{"formula": "BaSi₄O₉", "sg": "P321", "xc": "ML-DFT-r2SCAN", "mean linear thermal expansion at 300 K [ppm/K]": 5}
{"formula": "Bi2Ge3O9", "sg": "P63/m", "xc": "ML-DFT-r2SCAN", "mean linear thermal expansion at 300 K [ppm/K]": 5}
{"formula": "Al₄Bi₂Se₃S₆", "sg": "P1̄", "xc": "ML-DFT-r2SCAN", "mean linear thermal expansion at 300 K [ppm/K]": 13}
{"formula": "La₂In₅Cu₅SiAs", "sg": "P2₁/c", "xc": "ML-r2SCAN, quasi-harmonic to first order", "mean linear thermal expansion at 300 K by r2SCAN [10⁻⁶/K]": 15}
{"formula": "ScPd₂", "sg": "I4/mmm", "xc": "ML-r2SCAN, quasi-harmonic to first order", "mean linear thermal expansion at 300 K by r2SCAN [10⁻⁶/K]": 12}
{"formula": "LaTi₄Se₈", "sg": "R3̄m", "xc": "ML-r2SCAN, quasi-harmonic to first order", "mean linear thermal expansion at 300 K by r2SCAN [10⁻⁶/K]": 13}
{"formula": "SbN", "sg": "Fm3̄m", "xc": "ML-r2SCAN, quasi-harmonic to first order", "mean linear thermal expansion at 300 K by r2SCAN [10⁻⁶/K]": 19}
{"formula": "Au7In3", "sg": "P-3c1", "xc": "ML-r2SCAN, quasi-harmonic to first order", "mean linear thermal expansion at 300 K by r2SCAN [10⁻⁶/K]": 21}
{"formula": "ZnHfAs₂", "sg": "I4̄2d", "xc": "ML-DFT-r2SCAN", "mean linear thermal expansion at 300 K [ppm/K]": 4}
{"formula": "TiRhSb", "sg": "F4̄3m", "xc": "ML-r2SCAN, quasi-harmonic to first order", "mean linear thermal expansion at 300 K by r2SCAN [10⁻⁶/K]": 7}
{"formula": "Y3Mn3Al2InO15", "sg": "Cmcm", "xc": "ML-r2SCAN+U", "mean linear thermal expansion at 300 K [ppm/K]": 7}
{"formula": "Te₃Ir₂RuSe₃", "sg": "P1̄", "xc": "ML-DFT-r2SCAN", "mean linear thermal expansion at 300 K [ppm/K]": 8}